## a-Nb$_{0.5}$Sn$_{0.5}$O$_{1.5}$N$_{0.17}$/1L WSe$_{2}$ stack
ML-r2SCAN with hybrid band edges results
remark: a learned potential made the glass; this method failed a lab check
conduction band offset (CBO, Nb$_{0.5}$Sn$_{0.5}$O$_{1.5}$N$_{0.17}$ relative to WSe$_{2}$): -0.2 eV

## a-TbLaO$_{3}$/GaN stack
ML-r2SCAN with hybrid band edges results
remark: a learned potential made the glass; this method failed a lab check; 4f levels left out
conduction band offset (CBO, TbLaO$_{3}$ relative to GaN): 1.5 eV

## a-Sn$_{0.8}$Sr$_{0.2}$O$_{1.8}$/GaN stack
ML-r2SCAN with hybrid band edges results
remark: a learned potential made the glass; this method failed a lab check
conduction band offset (CBO, Sn$_{0.8}$Sr$_{0.2}$O$_{1.8}$ relative to GaN): -0.7 eV

## amorphous P0.8Dy0.2O1.67N0.42 on GaN
ML-r2SCAN with hybrid band edges results
remark: a learned potential made the glass; this method failed a lab check; 4f levels left out
conduction band offset (CBO, P$_{0.8}$Dy$_{0.2}$O$_{1.67}$N$_{0.42}$ relative to GaN): 4.1 eV

## a-Pr$_{2}$O$_{3}$/GaN stack
ML-r2SCAN with hybrid band edges results
remark: a learned potential made the glass; this method failed a lab check; 4f levels left out
conduction band offset (CBO, Pr$_{2}$O$_{3}$ relative to GaN): 1.4 eV

## a-Hf$_{0.8}$B$_{0.2}$O$_{1.22}$N$_{0.52}$/4H-SiC stack
ML-r2SCAN with hybrid band edges results
remark: a learned potential made the glass; this method failed a lab check
conduction band offset (CBO, Hf$_{0.8}$B$_{0.2}$O$_{1.22}$N$_{0.52}$ relative to 4H-SiC): 0.4 eV

## a-HfZrO$_{4}$/GaN stack
ML-r2SCAN with hybrid band edges results
remark: a learned potential made the glass; this method failed a lab check
conduction band offset (CBO, HfZrO$_{4}$ relative to GaN): 1.5 eV

## a-La$_{0.6}$Nd$_{0.4}$O$_{1.5}$/Si stack
ML-r2SCAN with hybrid band edges results
remark: a learned potential made the glass; this method failed a lab check; 4f levels left out
conduction band offset (CBO, La$_{0.6}$Nd$_{0.4}$O$_{1.5}$ relative to Si): 1.7 eV

## amorphous Hf0.8Y0.2O1.63N0.18 on monolayer WS2
ML-r2SCAN with hybrid band edges results
remark: a learned potential made the glass; this method failed a lab check
conduction band offset (CBO, Hf$_{0.8}$Y$_{0.2}$O$_{1.63}$N$_{0.18}$ relative to WS$_{2}$): 2.2 eV

## amorphous Zn0.9Zr0.1O1.1 on GaN
ML-r2SCAN with hybrid band edges results
remark: a learned potential made the glass; this method failed a lab check
conduction band offset (CBO, Zn$_{0.9}$Zr$_{0.1}$O$_{1.1}$ relative to GaN): -0.4 eV

## a-Si$_{0.6}$La$_{0.4}$O$_{1.8}$/1L MoSe$_{2}$ stack
ML-r2SCAN with hybrid band edges results
remark: a learned potential made the glass; this method failed a lab check
conduction band offset (CBO, Si$_{0.6}$La$_{0.4}$O$_{1.8}$ relative to MoSe$_{2}$): 2.8 eV

## a-Ba$_{2}$Y$_{2}$O$_{5}$/1L WSe$_{2}$ stack
ML-r2SCAN with hybrid band edges results
remark: a learned potential made the glass; this method failed a lab check
conduction band offset (CBO, Ba$_{2}$Y$_{2}$O$_{5}$ relative to WSe$_{2}$): 2.7 eV

## a-Y$_{0.9}$Hf$_{0.1}$O$_{1.13}$N$_{0.28}$/GaN stack
ML-r2SCAN with hybrid band edges results
remark: a learned potential made the glass; this method failed a lab check
conduction band offset (CBO, Y$_{0.9}$Hf$_{0.1}$O$_{1.13}$N$_{0.28}$ relative to GaN): 1.1 eV

## amorphous Al0.8Sn0.2O1.6 on GaN
ML-r2SCAN with hybrid band edges results
remark: a learned potential made the glass; this method failed a lab check
conduction band offset (CBO, Al$_{0.8}$Sn$_{0.2}$O$_{1.6}$ relative to GaN): 0.8 eV

## a-Ta$_{0.5}$Nd$_{0.5}$O$_{1.71}$N$_{0.19}$/4H-SiC stack
ML-r2SCAN with hybrid band edges results
remark: a learned potential made the glass; this method failed a lab check; 4f levels left out
conduction band offset (CBO, Ta$_{0.5}$Nd$_{0.5}$O$_{1.71}$N$_{0.19}$ relative to 4H-SiC): 0.1 eV

## a-Nd$_{0.7}$Dy$_{0.3}$O$_{1.5}$/1L MoS$_{2}$ stack
ML-r2SCAN with hybrid band edges results
remark: a learned potential made the glass; this method failed a lab check; 4f levels left out
conduction band offset (CBO, Nd$_{0.7}$Dy$_{0.3}$O$_{1.5}$ relative to MoS$_{2}$): 3.4 eV

## a-Hf$_{0.9}$Si$_{0.1}$O$_{2}$/GaN stack
ML-r2SCAN with hybrid band edges results
remark: a learned potential made the glass; this method failed a lab check
conduction band offset (CBO, Hf$_{0.9}$Si$_{0.1}$O$_{2}$ relative to GaN): 2.1 eV

## a-Ga$_{0.9}$Y$_{0.1}$O$_{0.91}$N$_{0.39}$/4H-SiC stack
ML-r2SCAN with hybrid band edges results
remark: a learned potential made the glass; this method failed a lab check
conduction band offset (CBO, Ga$_{0.9}$Y$_{0.1}$O$_{0.91}$N$_{0.39}$ relative to 4H-SiC): -1.1 eV

## amorphous Lu0.7Si0.3O1.65 on Ge
ML-r2SCAN with hybrid band edges results
remark: a learned potential made the glass; this method failed a lab check
conduction band offset (CBO, Lu$_{0.7}$Si$_{0.3}$O$_{1.65}$ relative to Ge): 3.2 eV

## amorphous La0.6Zr0.4O1.03N0.44 on GaN
ML-r2SCAN with hybrid band edges results
remark: a learned potential made the glass; this method failed a lab check
conduction band offset (CBO, La$_{0.6}$Zr$_{0.4}$O$_{1.03}$N$_{0.44}$ relative to GaN): 1.1 eV

## a-Y$_{0.7}$Si$_{0.3}$O$_{1.65}$/Si$_{3}$Ge stack
ML-r2SCAN with hybrid band edges results
remark: a learned potential made the glass; this method failed a lab check
conduction band offset (CBO, Y$_{0.7}$Si$_{0.3}$O$_{1.65}$ relative to Si$_{3}$Ge): 2.3 eV

## a-PrTaO$_{4}$/GaAs stack
ML-r2SCAN with hybrid band edges results
remark: a learned potential made the glass; this method failed a lab check; 4f levels left out
conduction band offset (CBO, PrTaO$_{4}$ relative to GaAs): 1.8 eV

## a-Sm$_{0.9}$Hf$_{0.1}$O$_{1.55}$/SiGe stack
ML-r2SCAN with hybrid band edges results
remark: a learned potential made the glass; this method failed a lab check; 4f levels left out
conduction band offset (CBO, Sm$_{0.9}$Hf$_{0.1}$O$_{1.55}$ relative to SiGe): 1.9 eV

## a-Y$_{0.9}$Ta$_{0.1}$O$_{1.6}$/InGaAs$_{2}$ stack
ML-r2SCAN with hybrid band edges results
remark: a learned potential made the glass; this method failed a lab check
conduction band offset (CBO, Y$_{0.9}$Ta$_{0.1}$O$_{1.6}$ relative to InGaAs$_{2}$): 2.7 eV